Compound & Symmetry & Functional & Formation energy [eV per atom] \\
\hline
Pt2CuIr8 & C2/m & ML-r²SCAN & 0.0 \\
hexagonal ZnH & P6_3mc & ML-r²SCAN & 0.1 \\
monoclinic Ti(TeO3)2 & P2_1/c & ML-r²SCAN & -1.8 \\
Al6Ga6Co2Cu3Ni3 & P3m1 & ML-r²SCAN & -0.3 \\
cubic CuMgSi4Se8 & F-43m & ML-r²SCAN & -0.4 \\
trigonal PtCoGa & P-3m1 & ML-r²SCAN & -0.3 \\
cubic TiSn6O8 & F-43m & ML-r2SCAN+rVV10 & -1.7 \\
PrAgAl2 & R-3m & ML-r²SCAN & -0.4 \\
monoclinic FeV2Te5 & P2_1/c & ML-r2SCAN+U+rVV10 & -0.3 \\
orthorhombic AlIn12Ga3Sn2O15 & Pnc2 & ML-r²SCAN & -1.5 \\
tetragonal NaAlSe2 & I4/mcm & ML-r²SCAN & -1.2 \\
monoclinic Tl2ULuS4 & P2/m & ML-r2SCAN+rVV10 & -1.5 \\
hexagonal SrSb2O(RhO3)2 & P6_3/m & ML-r2SCAN+rVV10 & -1.6 \\
orthorhombic K6Tl3AuO & Ama2 & ML-r²SCAN & -0.5 \\
orthorhombic Cu3Ga4S9 & Cmm2 & ML-HSE06 & -0.6 \\
CaTi2Ag2 & I4/mmm & ML-r²SCAN & 0.0 \\